* AgNiBiF6 in P-31c: ML-r²SCAN+U Poisson ratio 0.377
* orthorhombic Ra<sub>3</sub>Pb<sub>2</sub>O<sub>7</sub> in Fmm2: ML-r2SCAN meta-GGA Poisson ratio 0.307
* Mn3Co2Si3C in I4/m: ML-r2SCAN meta-GGA Poisson ratio 0.253
* Hf12Fe5Pd2W5 in Pmmm: ML-r2SCAN meta-GGA Poisson ratio 0.310
* trigonal Pu<sub>4</sub>Sn<sub>6</sub>MoO<sub>7</sub> in P3: ML-r2SCAN meta-GGA Poisson ratio 0.295
* tetragonal Ni<sub>8</sub>Rh in I4/mmm: ML-r2SCAN meta-GGA Poisson ratio 0.292
* trigonal SrMgMo<sub>2</sub>O<sub>8</sub> in P-3m1: ML-r2SCAN meta-GGA Poisson ratio 0.335
* tetragonal Ti<sub>3</sub>ZnGe<sub>2</sub>Ir<sub>3</sub>Pt<sub>3</sub> in I-4m2: ML-r2SCAN meta-GGA Poisson ratio 0.337
* orthorhombic YTa<sub>5</sub>Ag in Cmcm: ML-r2SCAN meta-GGA Poisson ratio 0.340
* Mg2ScInSe5 in Cmc21: ML-r²SCAN+rVV10 Poisson ratio 0.298
* MgCd7GaBiO11 in P3m1: ML-r2SCAN meta-GGA Poisson ratio 0.400
* Mg3Ni3Au2 in Pmmm: ML-r2SCAN meta-GGA Poisson ratio 0.300